Approximate values from a learned model for real and hypothetical materials (not simulated directly).

[ML-r²SCAN] V solute in Ta at 500 K: free energy of solute segregation to grain boundaries = -0.4 eV
[ML-r²SCAN+rVV10] Cr(110) on Bi2O3(−101) (bismite structure) (remark: this method failed a lab check): work of separation W_sep = 2.2 J m⁻²